A fitted model's guesses for materials that may not exist (not calculations).

Formula; Symmetry; Method; Remark; Highest-frequency Γ mode without LO–TO splitting [cm⁻¹]
triclinic La7V6Se7; #2; ML-DFT (r2SCAN); without LO-TO splitting; 261
monoclinic ZnWO3; #12; ML-r2SCAN+U; without LO-TO splitting; 801
CaCdSeS; P3m1; ML-r2SCAN+rVV10; without LO-TO splitting; 285
monoclinic Ba4Ra2Ge3Se12; #5; ML-r2SCAN+rVV10; without LO-TO splitting; 303
tetragonal Na5Y4Si4O16F; #82; ML-DFT (r2SCAN); without LO-TO splitting; 988
trigonal Al27AsP26; #156; ML-r2SCAN+rVV10; without LO-TO splitting; 480
monoclinic HfNb12Ga2WO38; #12; ML-DFT (r2SCAN); without LO-TO splitting; 979
RbErW2O8; P-3m1; ML-DFT (r2SCAN); without LO-TO splitting; 1022
CaNi2PdF8; I4cm; ML-DFT (r2SCAN); without LO-TO splitting; 520
orthorhombic Cs3BiTe3; #62; ML-r2SCAN+rVV10; without LO-TO splitting; 151
cubic La4N; #221; ML-DFT (r2SCAN); without LO-TO splitting; 250
ScRu4In2; P42/mnm; ML-DFT (r2SCAN); without LO-TO splitting; 264
monoclinic NaSc(SO4)2; #12; ML-DFT (r2SCAN); without LO-TO splitting; 1281
Hg7(CN2)3F8; R-3m; ML-r2SCANh; without LO-TO splitting; 2029
AgCu2VSe4; P-42m; ML-DFT (r2SCAN); without LO-TO splitting; 342
tetragonal NdH8C10SO9; #78; ML-DFT (r2SCAN); without LO-TO splitting; 3583
AlNbF8; P-1; ML-DFT (r2SCAN); without LO-TO splitting; 787
monoclinic CuGe2P3; #9; ML-DFT (r2SCAN); without LO-TO splitting; 418
trigonal CoMnWO6; #163; ML-r2SCAN+U; without LO-TO splitting; 801
tetragonal MgAs4; #92; ML-HSEsol; without LO-TO splitting; 309
Ba2Co(TeO3)2Cl2; Pnnm; ML-r2SCAN+U; without LO-TO splitting; 786
tetragonal Tl4MoO5; #82; ML-PBE0; without LO-TO splitting; 834
cubic Cu3FeSe4; #215; ML-DFT (r2SCAN); without LO-TO splitting; 266
Ca3Ag2PtO7; C2/m; ML-DFT (r2SCAN); without LO-TO splitting; 602